# Approximate values from a learned model for known or invented materials

[ML-hybrid DFT (HSE06)] Y₂Si₂O₇ (P2₁/c, no. 14), Mg(Y) center (remark: further charges may be stable): (+1/0) thermodynamic transition level above the valence band edge = 0.04 eV